Estimates for ideal, clean interfaces

With ML-r2SCAN+rVV10, we obtain for a film of RuAl (110) on Li<sub>2</sub>O (111) (remark: this method failed a lab check: a work of adhesion's change between two substrates) a work of separation of 0.72 J/m².
Calculations on orthorhombic BeSiN<sub>2</sub> (010)/monoclinic ScTaO<sub>4</sub> (010) with ML-r2SCAN+rVV10 yield a work of separation of 2.58 J/m².